The following values are all machine-learning estimates of the named functional's results, rather than calculations or measurements. Some random noise has been added.

Modelling the indium-aluminum pair (In<sub>Zr</sub>–Al<sub>i</sub>) in monoclinic zirconia with ML-predicted DFT-HSE06, one finds that the binding energy (positive if they attract) (between neutral defects) is 5.3 eV.
Property: binding energy of the complex for neutral pair from neutral constituents (energy released on pairing); system: a B–Ni defect pair (B_{Y}–Ni_{Y}) in cubic yttrium sesquioxide; ML-predicted DFT-HSE06 value: about 1.5 eV.
The ML-predicted DFT-HSE06 value of the pairing energy (isolated neutral defects minus neutral pair, positive if bound) for an added Ag atom on top of the layer directly beside an extra N atom on the monolayer in MoTe2 monolayer is about 2.1 eV.
Method: ML-predicted DFT-HSE06; property: association energy for neutral defects (energy cost of separating the pair); structure: a defect pair of an interstitial nitrogen atom and a substitutional ruthenium impurity at the hafnium site (N_i–Ru_Hf) in ferroelectric orthorhombic HfO2; value: 2.1 eV.
Within the ML-predicted DFT-HSE06 approximation, the binding energy of the complex (positive = bound) for neutral defects for Si-site Nb complexed with Si-site Zn in β-Si3N4 (P63/m) takes the value 5.60 eV.
